Formula, Space group, Theory, Phonon free energy Fph(200 K) [meV/atom]
gallium rhodium oxide (GaRhO3), #148, ML-DFT (r2SCAN), 65.8
CaGaAlSe4, P-4m2, ML-DFT (r2SCAN), 5.8
Cs6WN4, P42/nmc, ML-DFT (r2SCAN), -2.9
barium titanium nitride (Ba3TiN6), #1, ML-r2SCAN+U, 44.8
Mg2SeS, #148, ML-r2SCAN+rVV10, 21.0
Cs3VO(CO3)(O2)2, #8, ML-DFT (r2SCAN), 50.5
SnAgScTe3, C2/c, ML-r2SCAN+rVV10, -22.1
Er8V7NiS3O21, #5, ML-r2SCAN+U, 49.3
silver calcium tin selenide (Ag2CaSnSe4), #121, ML-r2SCAN+rVV10, -17.8
titanium carbide (Ti8C7), #212, ML-DFT (r2SCAN), 76.5
PdGaNbO6, P1, ML-r2SCAN+U, 64.5
lanthanum iron indium sulfide (La3FeInS7), #173, ML-DFT (r2SCAN), 8.2
Rb2LiNpAsO7, #2, ML-r2SCAN+U, 43.0
RbCu2VSe2S2, #1, ML-DFT (r2SCAN), 5.1
CdAs2Se4, #1, ML-r2SCAN+rVV10, -9.9
molybdenum silicide (MoSi5), #182, ML-DFT (r2SCAN), 46.4
lithium molybdenum nitride (Li6MoN4), #100, ML-DFT (r2SCAN), 77.0
BaGe(BO3)2, R-3, ML-DFT (r2SCAN), 89.1
SrGa2Se2S2, Cccm, ML-r2SCAN+rVV10, 8.6
Mn5BiB2O6F8, P21/c, ML-r2SCAN+U, 53.4
CuZnPtO4, Imma, ML-DFT (r2SCAN), 57.0
TmH2BrO2, #162, ML-r2SCAN+rVV10, 121.7
GeInRhS4, #63, ML-DFT (r2SCAN), 21.4
Cd4Se3S, R3m, ML-DFT (r2SCAN), -11.0